ML-r2SCAN+rVV10 gives BiSb$_{3}$Te$_{6}$ [P2$_{1}$/m] a Debye temperature T$_{D}$ of 119 K.
ML-r2SCAN predicts that Ca2Ni2Ga [Immm] has a Debye temperature T$_{D}$ of 325 K.
ML-r2SCAN predicts that KRb2Ba3F9 [No. 221] has a Debye temperature T$_{D}$ of 242 K.
ML-r2SCAN+U gives NiIn$_{3}$O$_{6}$ [R3] a Debye temperature T$_{D}$ of 446 K.
ML-r2SCAN predicts that Li$_{3}$SnSi$_{3}$O$_{9}$F [C2/m] has a Debye temperature T$_{D}$ of 518 K.
ML-r2SCAN gives FeRh4In5 [P4/mmm] a Debye temperature T$_{D}$ of 317 K.
ML-r2SCAN predicts that In$_{2}$IrSn$_{3}$ [P6$_{3}$/mmc] has a Debye temperature T$_{D}$ of 168 K.
ML-r2SCAN predicts that Ba$_{3}$Y [P4/mmm] has a Debye temperature T$_{D}$ of 121 K.